β-Al0.5In0.25Ga1.25O3/β-AlGaO3 interface, pseudomorphic on β-Al0.5Ga1.5O3(010) / an ML model of a dielectric-dependent hybrid + spin-orbit coupling (remark: this method failed a lab check) / valence band offset (β-Al0.5In0.25Ga1.25O3 relative to β-AlGaO3): 0.1 eV
β-In0.5Al0.5GaO3/β-Ga0.5Al1.5O3 interface, pseudomorphic on β-Al0.75In0.5Ga0.75O3(−201) / an ML model of a dielectric-dependent hybrid + spin-orbit coupling (remark: this method failed a lab check) / valence band offset (β-Al0.5In0.5GaO3 relative to β-Al1.5Ga0.5O3): 0.7 eV
BaTi0.75Zr0.25O3/SrTiO3 interface, pseudomorphic on SrTiO3(001) / an ML model of a dielectric-dependent hybrid + spin-orbit coupling (remark: this method failed a lab check) / valence band offset (BaZr0.25Ti0.75O3 relative to SrTiO3): -0.2 eV
Y0.5Bi0.5Al0.5Lu0.5O3/Sr0.5Ba0.5ZrO3 interface, pseudomorphic on SrTiO3(001) / an ML model of a dielectric-dependent hybrid + spin-orbit coupling (remark: this method failed a lab check) / valence band offset (Y0.5Bi0.5Al0.5Lu0.5O3 relative to Ba0.5Sr0.5ZrO3): 1.5 eV
β-Ga0.5Al1.5O3/β-Ga2O3 interface, pseudomorphic on β-Al1.25Ga0.75O3(010) / an ML model of a dielectric-dependent hybrid + spin-orbit coupling (remark: this method failed a lab check) / valence band offset (β-Al1.5Ga0.5O3 relative to β-Ga2O3): -0.1 eV
β-Ga1.5Al0.5O3/β-Al0.5In0.25Ga1.25O3 interface, pseudomorphic on β-In0.5Ga1.5O3(010) / an ML model of a dielectric-dependent hybrid + spin-orbit coupling (remark: this method failed a lab check) / valence band offset (β-Al0.5Ga1.5O3 relative to β-Al0.5In0.25Ga1.25O3): 0.0 eV
LaScO3/BaSnO3 interface, pseudomorphic on Ba0.5Pb0.5TiO3(001) / an ML model of a dielectric-dependent hybrid + spin-orbit coupling (remark: this method failed a lab check) / valence band offset (LaScO3 relative to BaSnO3): 0.7 eV
Sr0.5Ca0.5SnO3/KTaO3 on KTaO3(001) / an ML model of a dielectric-dependent hybrid + spin-orbit coupling (remark: this method failed a lab check) / valence band offset (Sr0.5Ca0.5SnO3 relative to KTaO3): -0.5 eV